Rough figures, taken from calculations and perturbed at random

Task: estimate the approximate HSE06 result for the N_Si-V_Si complex in c-Si.
Answer: binding energy at E_F = mid-gap 2.52 eV

Q: What does approximate HSE06 give for Ba on Hf's site next to Sr on Hf's site in monoclinic HfO2 [P21/c] (remark: the host may rearrange around Ba_Hf–Sr_Hf(0))?
A: The 0/-2 charge-state transition energy above the VBM is 1.62 eV.

Q: What does approximate HSE06 give for F on O's site next to W on In's site in InGaZnO4 [P2/m] (an ordered alloy)?
A: The binding energy in the neutral charge state is -0.25 eV.

Q: What does approximate HSE06 give for the nearest-neighbour pair of H at an interstitial site and a vacant O site in monoclinic ZrO2 [P21/c]?
A: The energy gain upon v_O(0) + H_i(-1) → v_O–H_i(-1) is 0.81 eV.

Q: What does approximate HSE06 give for a complex of antimony on the germanium site and interstitial fluorine in diamond-cubic Ge [Fd-3m]?
A: The binding energy (positive if they attract) (Sb_Ge(+1) + F_i(-1) → Sb_Ge–F_i(0)) is 0.15 eV.

Q: What does approximate HSE06 give for the Si-on-B substitution as a nearest neighbour of a single H interstitial in cubic BAs [F-43m]?
A: The binding energy (positive if they attract) (Si_B(+1) + H_i(-1) → Si_B–H_i(0)) is 0.89 eV.

Task: estimate the approximate HSE06 result for Sc substituting for Ga paired with a vacant N site in wurtzite GaN.
Answer: equilibrium binding energy at the valence band's top -0.15 eV

Q: What does approximate HSE06 give for Al on Si's site next to N on O's site in zircon-type ZrSiO4 (remark: the host may rearrange around Al_Si–N_O(+2))?
A: The +2/-1 ionization level above the VBM is 2.81 eV.

Task: estimate the approximate HSE06 result for F on O's site next to F on O's site in bixbyite In2O3.
Answer: binding energy of the +2 complex -0.38 eV

Task: estimate the approximate r2SCAN result for the H interstitial, q = +1 in HfZrO4 (ordered ferroelectric).
Answer: migration barrier (within the (0 1 0) plane) 0.78 eV

Task: estimate the approximate HSE06 result for an Al_B substitution paired with oxygen in place of one nitrogen atom in h-BN [P63/mmc].
Answer: ε(0/-1) above the valence band maximum 4.22 eV

Q: What does approximate HSE06 give for a complex of the oxygen vacancy and a vacant oxygen site in β-Ga2O3?
A: The transition level for +2/0 relative to the VBM is 2.87 eV.

Q: What does approximate r2SCAN give for B_i in bcc Mo?
A: The kinetic barrier to long-range diffusion (in all three dimensions) is 1.45 eV.

Task: estimate the approximate HSE06 result for the N_S-V_S pair in bulk 2H-WS2 (remark: N_S–v_S(-2) has its parts in two layers).
Answer: defect-pair binding energy for N_S(-1) + v_S(-1) → N_S–v_S(-2) -0.14 eV

Task: estimate the approximate HSE06 result for Ge on the Al site paired with a Hf_Al substitution in wurtzite AlN.
Answer: ε(0/-1) referenced to the valence band edge 4.51 eV

Task: estimate the approximate HSE06 result for Si on C's site next to Si on C's site in cubic diamond (C).
Answer: binding energy (positive if they attract) (Si_C(0) + Si_C(0) + h⁺ → Si_C–Si_C(+1)) -2.98 eV

Task: estimate the approximate HSE06 result for a single In atom replacing Ga and the Ga monovacancy on neighbouring sites in zinc-blende GaAs [F-43m] (remark: In_Ga–v_Ga can rearrange into a lower defect; v_Ga can rearrange into a lower defect).
Answer: binding energy when E_F lies at mid-gap -0.33 eV

Q: What does approximate r2SCAN give for Zr_Ge with a neighbouring V_Ge carrying total charge -4 in GeO2 [P42/mnm] (rutile)?
A: The activation energy for migration (along [1 1 0]) is 3.47 eV.

Q: What does approximate r2SCAN give for diffusing Cu interstitials, q = +2 in SnO2 (rutile, unpaired electrons: 1)?
A: The migration barrier (along [0 0 1]) is 0.04 eV.

Task: estimate the approximate r2SCAN result for diffusing Ca interstitials in the +2 charge state in SiC [P63mc] (4H).
Answer: migration barrier (within the (0 0 1) plane) 3.43 eV

Task: estimate the approximate HSE06 result for C on the Al site paired with a missing Al atom in α-Al2O3.
Answer: transition level above valence band (+2/+1) 0.81 eV

Task: estimate the approximate r2SCAN result for In migration by the vacancy mechanism in MgO [Fm-3m] (rock-salt, on Mg's site, paired with a vacancy of Mg, charge -1).
Answer: long-range migration barrier (in all three dimensions) 2.11 eV

Q: What does approximate r2SCAN give for the In interstitial in charge state +3 in ZnTe (zinc-blende) (remark: In r2SCAN a form with the displaced host atom further from the guest, or the host further rearranged, lies up to 0.9 eV below the lowest compact form)?
A: The activation energy for migration (in all three dimensions) is 1.1 eV.

Task: estimate the approximate HSE06 result for substitutional C on the Si sublattice paired with Sn replacing a Si atom in α-quartz SiO2.
Answer: complex binding energy for total charge +1 0.91 eV

Q: What does approximate HSE06 give for substitutional Y on the Ti site as a nearest neighbour of one Y atom in place of a host Ti atom in anatase TiO2?
A: The binding energy (positive if they attract) (Y_Ti(-1) + Y_Ti(0) → Y_Ti–Y_Ti(-1)) is 0.62 eV.

Q: What does approximate HSE06 give for the B_Si substitutional defect paired with a vacancy left by a missing N atom at nearest-neighbour distance in beta-Si3N4 (remark: B_Si–v_N(-2) has rearranged away from the named sites)?
A: The 0/-2 thermodynamic level below the CBM is 1.07 eV.

Q: What does approximate HSE06 give for B on interstitial sites, q = +1 in WSe2 [P63/mmc] (bulk 2H)?
A: The migration barrier (within the (0 0 1) plane) is 0.55 eV.

Task: estimate the approximate HSE06 result for interstitial F next to interstitial H in CaF2 [Fm-3m].
Answer: energy of the +1/0 transition above the valence band top 1.31 eV